Surrogate-model predictions

According to ML-hybrid DFT (HSE06), Co on the Si site complexed with P on the Si site in 4H-SiC (P63mc, No. 186) (remark: shallow levels aren't counted) has a (1+/0) thermodynamic transition level above the valence band edge of 0.77 eV. According to surrogate hybrid DFT (HSE06), B on Ga's site next to Ti on Ga's site in wurtzite GaN (P63mc) (remark: shallow levels aren't counted) has a (1+/0) thermodynamic transition level above the valence band edge of 2.8 eV. At the ML-predicted hybrid DFT (HSE06) level, Fe on the Zr site complexed with Re on the Zr site in monoclinic ZrO2 (remark: shallow levels aren't counted) shows a (2−/3−) thermodynamic transition level above the valence band edge of 5.05 eV. At the surrogate hybrid DFT (HSE06) level, As on the O site complexed with interstitial Fe in alpha-quartz GeO2 (remark: shallow levels aren't counted) shows a (2+/1+) thermodynamic transition level above the valence band edge of 1.69 eV. At the surrogate hybrid DFT (HSE06) level, F on As's site next to Te on As's site in zinc-blende GaAs (F-43m) (remark: shallow levels aren't counted) shows a (1+/1−) thermodynamic transition level above the valence band edge of 1.03 eV. According to ML-predicted hybrid DFT (HSE06), Na on the B site complexed with Sn on the B site in BN (F-43m, No. 216) (remark: shallow levels aren't counted) has a (1+/0) thermodynamic transition level above the valence band edge of 1.2 eV. According to ML-hybrid DFT (HSE06), Ge on Zr's site next to Re on Hf's site in HfZrO4 (Pc) (an ordered alloy) (remark: shallow levels aren't counted) has a (2−/3−) thermodynamic transition level above the valence band edge of 4.79 eV. At the estimated hybrid DFT (HSE06) level, Cu on the In site complexed with Ti on the In site in bixbyite In2O3 (remark: shallow levels aren't counted) shows a (2+/1+) thermodynamic transition level above the valence band edge of 0.18 eV.